Neural-network predictions (not calculations):

With ML-r²SCAN, we obtain for Ra4ZrTi2O10 [No. 64] an electronic permittivity of 4.44.
With ML-HSE, we obtain for ScFeBr3·2H2O [No. 54] an electronic permittivity of 3.21.
With ML-r²SCAN, we obtain for Ra4Ba2Hf5TiO18 [No. 12] an electronic permittivity by r2SCAN of 4.68.
Calculations on NbVO4 [No. 88] with ML-HSE06, on the structure from r2SCAN+U yield an electronic permittivity of 5.95.
With ML-HSEsol, we obtain for BaErCuSe3 [No. 63] an electronic permittivity of 6.34.
Calculations on ordered Cd0.25Mg0.75S [No. 160] with ML-HSE yield an electronic permittivity of 4.09.
With ML-HSE, we obtain for Y2Co2O7 [No. 2] an electronic permittivity of 6.02.
Calculations on CrFe6PO12 [No. 1] with ML-HSE yield an electronic permittivity of 5.04.
Calculations on Eu(ClO4)3 [No. 176] with ML-HSE yield an electronic permittivity of 2.73.
With ML-r²SCAN, we obtain for SrNb2O6 [No. 12] an electronic permittivity of 3.90.
With ML-r²SCAN, we obtain for SrNb4O11 [P6322] an electronic permittivity of 5.61.
With ML-r²SCAN, we obtain for MgSr2Se3 [No. 36] an electronic permittivity by r2SCAN of 4.38.